Estimates, from a fitted model

# ML-estimated highest phonon frequency [cm⁻¹]; ML-estimated elastic modulus E [GPa]; ML-estimated formation enthalpy per atom [eV/atom]; ML-estimated thermal conductivity λ [W/(m K)]; ML-estimated bulk modulus B [GPa]
P-1 Yb2S5O13: 1227 38 -1.98 2.72 22.2
Cd0.4Zn0.6Se: 226 60 -0.80 3.10 59
P-1 CrVS7W: 500 47 -0.73 2.92 28.2
Al2CuH4O2F8: 2053 80 -2.57 3.29 45.1
Co2MnAl0.5Ga0.5: 337 240 -0.32 15.8 187
TiGeO3: 739 80 -2.50 5.7 32.8
Bi2Se1.7Te1.3: 157 49 -0.23 1.03 41.2
Ti11In3N7: 578 270 -1.41 7.7 196